Estimates for ideal, clean interfaces

R-3m Sr3P2O8(0001) on P-3c1 Mg4Ta2O9(0001)
functional: surrogate r2SCAN+rVV10
interfacial work of separation: 2.03 J/m²

Er(10$\bar{1}$1) [P6$_3$/mmc]/La(111) [Fm$\bar{3}$m] stack
functional: surrogate r2SCAN+rVV10
interfacial work of separation: 1.9 J/m²

Sn(110) [I4$_1$/amd]/PtCoO$_2$(0001) [R$\bar{3}$m] stack
functional: surrogate r2SCAN+rVV10
interfacial work of separation: 4.13 J/m²

RuSe$_2$(100) [Pa$\bar{3}$]/NdSe$_2$(100) [P2$_1$/c] stack
functional: surrogate r2SCAN+rVV10
interfacial work of separation: 1.14 J/m²

Pt(100) [Fm$\bar{3}$m]/TiGa$_3$(001) [I4/mmm] stack
functional: surrogate r2SCAN+rVV10
interfacial work of separation: 4.88 J/m²

Fm-3m Cu(100) on P63/mmc Co(10-11)
functional: surrogate r2SCAN+rVV10
interfacial work of separation: 3.62 J/m²

CaIr$_2$P$_2$(0001) [P3$_2$21]/Na$_2$O(111) [Fm$\bar{3}$m] stack
functional: surrogate r2SCAN+rVV10
interfacial work of separation: 0.72 J/m²

Im-3m Na(100) on Pa-3 PtP2(100)
functional: surrogate r2SCAN+rVV10
remark: this method failed a lab check: work of separation
interfacial work of separation: 1.55 J/m²

B$_{13}$C$_2$(01$\bar{1}$5) [R$\bar{3}$m]/CoPt(001) [P4/mmm] stack
functional: surrogate r2SCAN+rVV10
interfacial work of separation: 4.46 J/m²

SrF$_2$(111) [Fm$\bar{3}$m]/SrWO$_4$(101) [I4$_1$/a] stack
functional: surrogate r2SCAN+rVV10
interfacial work of separation: 0.51 J/m²

Os(10$\bar{1}$1) [P6$_3$/mmc]/GdNbO$_4$(010) [C2/c] stack
functional: surrogate r2SCAN+rVV10
remark: this method failed a lab check: work of separation
interfacial work of separation: 1.48 J/m²

ZrRh$_3$(100) [Pm$\bar{3}$m]/KAlF$_4$(001) [P4/mbm] stack
functional: surrogate r2SCAN+rVV10
remark: this method failed a lab check: work of separation
interfacial work of separation: 0.25 J/m²